Estimated by a model fitted to DFT

| Formula | Theory | Remark | Work of separation per unit area [J m⁻²] |
|---|---|---|---|
| cubic NdB6(111)/cubic Xe(100) interface | ML-estimated r²SCAN+rVV10 | this method failed a lab check: work of separation | 0.2 |
| rhombohedral YI3(0001)/rock-salt LiI(111) interface | ML-estimated r²SCAN+rVV10 | - | 0.23 |
| orthorhombic Ru2Si(010)/β-NaN3(01-12) interface | ML-estimated r²SCAN+rVV10 | this method failed a lab check: work of separation | 0.76 |
| cubic TaC(100)/tetragonal Ir3Si(101) interface | ML-estimated r²SCAN+rVV10 | - | 3.42 |
| cubic Fe(111)/tetragonal GeO2(110) interface | ML-estimated r²SCAN+rVV10 | this method failed a lab check: work of separation | 1.5 |
| hexagonal TiB2(10-11)/monoclinic VS4(010) interface | ML-estimated r²SCAN+rVV10 | this method failed a lab check: work of separation | 1.25 |
| hexagonal LaCu2(10-11)/β′-NbRu(111) interface | ML-estimated r²SCAN+rVV10 | - | 3.45 |
| I-42d AgAlTe2(110) on Fm-3m KCl(110) | ML-estimated r²SCAN+rVV10 | - | 0.53 |